A fitted model's guesses for known or invented materials (not simulated directly).

In0.1875Ga0.8125As0.0625Sb0.9375/InGaSb (In fraction 0.5) heterostructure, pseudomorphic on Al0.1875Ga0.8125Sb(110) by ML-HSE06 with spin–orbit coupling (remark: this method failed a lab check) -> conduction band step from In0.1875Ga0.8125As0.0625Sb0.9375 to In0.5Ga0.5Sb 0.12 eV